Estimates, from a fitted model

# ML-estimated bandgap [electronvolts]; ML-estimated thermal conductivity λ [W/(m K)]
Ba3Co2Se6: 0.89 0.91
zirconium tetraiodide: 2.38 0.75
CsK3BeF6: 9.40 0.88
SbS1.99Te0.01: 1.63 1.67
Ca3Cu0.6Ba1.4Cl2O4: 2.82 2.11
Pb0.98Ge0.02Te: 0.30 1.94
K0.5La2Ag1.5Sb2S9: 1.88 0.74
C2FeO2S2: 2.77 3.33
BaCdO4Sn: 3.12 2.70
Gd2Nd2O7: 4.78 2.38
Pd0.85Pb0.15O2: 0.82 11.2
Li0.4Ag0.6YSiS4 (P21/c): 2.94 0.99
Na0.01Tl0.99AgSe: 0.75 0.253
Sn0.005TePb0.995: 0.28 2.09
CsSn0.42Ge0.58Br3: 2.05 0.430
B0.2Ga0.8As: 1.51 9.4